Surrogate-model predictions

According to surrogate r2SCAN+rVV10, cubic TiW(111) [bcc (111)]/hexagonal Zr3Al3C5(0001) has a work of separation of 3.27 J m⁻². At the surrogate r2SCAN+rVV10 level, bct Pa(110)/cubic ScPdSb(110) (remark: this method failed a lab check: work of separation) shows a work of separation of 2.56 J m⁻². At the surrogate r2SCAN+rVV10 level, C2/m TaSb2(20-1) on I-42m Cu2HgSiTe4(110) (remark: this method failed a lab check: work of separation) shows a work of separation of 0.74 J m⁻². At the surrogate r2SCAN+rVV10 level, fcc Pt(111)/trigonal Ni2In3(0001) shows a work of separation of 3.22 J m⁻². At the surrogate r2SCAN+rVV10 level, cubic LaPd3(100)/orthorhombic PtGe2(110) shows a work of separation of 3.18 J m⁻². According to surrogate r2SCAN+rVV10, hexagonal Zr(10-11)/rhombohedral NaScO2(10-14) (remark: this method failed a lab check: work of separation) has a work of separation of 1.23 J m⁻². At the surrogate r2SCAN+rVV10 level, hexagonal Nb2AlC(0001)/orthorhombic Rb2P3(001) (remark: this method failed a lab check: work of separation) shows a work of separation of 0.51 J m⁻². At the surrogate r2SCAN+rVV10 level, foordite SnNb2O6(100)/monoclinic Ta2O5(100) shows a work of separation of 0.2 J m⁻². At the surrogate r2SCAN+rVV10 level, cubic NaBr(100)/cubic AlP(100) shows a work of separation of 0.4 J m⁻². At the surrogate r2SCAN+rVV10 level, hexagonal La(0001)/tetragonal NbP(001) shows a work of separation of 3.16 J m⁻². According to surrogate r2SCAN+rVV10, tetragonal TaO2(110)/α-Pt2Si(112) has a work of separation of 1.53 J m⁻². According to surrogate r2SCAN+rVV10, tetragonal ZnSnAs2(100)/hexagonal CuAlO2(10-10) has a work of separation of 0.67 J m⁻². At the surrogate r2SCAN+rVV10 level, Pm-3m TiIr3(110) on Fm-3m Au(111) shows a work of separation of 3.23 J m⁻². At the surrogate r2SCAN+rVV10 level, P-6m2 LiPd(10-10) on P4/mmm BaNb4O6(001) shows a work of separation of 2.02 J m⁻². According to surrogate r2SCAN+rVV10, Fm-3m HfN(100) on Pnma SrCaGe(100) (remark: this method failed a lab check: work of separation) has a work of separation of 0.75 J m⁻². At the surrogate r2SCAN+rVV10 level, HfO2(010) [Pbca]/X1-La2SiO5(100) shows a work of separation of 1.87 J m⁻².